Machine-learning estimates, not calculations

## L12 ScRh₃(111)/orthorhombic Cu₂GeTe₃(121)
estimated r2SCAN+rVV10 results
work of separation W_sep: 2.68 J m-2

## cubic FeRh(110)/ilmenite-type CaSnO₃(011̄2)
estimated r2SCAN+rVV10 results
remark: this method failed a lab check: work of separation
work of separation W_sep: 2.08 J m-2

## Fm-3m ScAs(100) on P4/mmm TiAl(001)
estimated r2SCAN+rVV10 results
work of separation W_sep: 3.71 J m-2

## orthorhombic ZnCl₂(010)/tetragonal Bi₂O₂Se(101)
estimated r2SCAN+rVV10 results
work of separation W_sep: 0.56 J m-2

## C49 HfGe₂(010)/B1 HoAs(100)
estimated r2SCAN+rVV10 results
work of separation W_sep: 1.5 J m-2

## hexagonal YSi₂(101̄1)/rhombohedral RbTbSe₂(0001)
estimated r2SCAN+rVV10 results
remark: this method failed a lab check: work of separation
work of separation W_sep: 0.32 J m-2

## Fe(110) on YF3(010) (β-YF3 structure)
estimated r2SCAN+rVV10 results
remark: this method failed a lab check: a work of adhesion's change between two substrates
work of separation W_sep: 0.64 J m-2

## cubic HoTe(100)/body-centered cubic Ra(110)
estimated r2SCAN+rVV10 results
work of separation W_sep: 0.84 J m-2

## tetragonal Nb₄N₅(001)/cubic Mo₃Ge(100)
estimated r2SCAN+rVV10 results
work of separation W_sep: 3.36 J m-2

## Immm Li2PdO2(001) on Pnma Ca2Si(100)
estimated r2SCAN+rVV10 results
work of separation W_sep: 1.05 J m-2

## hexagonal ZrB₂(112̄0)/cubic SrMg(100)
estimated r2SCAN+rVV10 results
work of separation W_sep: 2.63 J m-2

## high-temperature BaGeO₃(001)/tetragonal BaMoO₄(101)
estimated r2SCAN+rVV10 results
work of separation W_sep: 0.63 J m-2

## monoclinic CuAl(101̄)/trigonal BaMg₂Sb₂(0001)
estimated r2SCAN+rVV10 results
remark: this method failed a lab check: work of separation
work of separation W_sep: 1.55 J m-2

## cubic LaSn₃(100)/tetragonal Pt₃Ge(101)
estimated r2SCAN+rVV10 results
work of separation W_sep: 2.64 J m-2

## cubic LaNi₂(111)/rhombohedral YOF(0001)
estimated r2SCAN+rVV10 results
remark: this method failed a lab check: work of separation
work of separation W_sep: 0.63 J m-2

## Al(001) on O-ended PtCoO2(0001) (delafossite structure)
estimated r2SCAN+rVV10 results
remark: this method has passed no lab check, and failed one on pairs that react
work of separation W_sep: 4.35 J m-2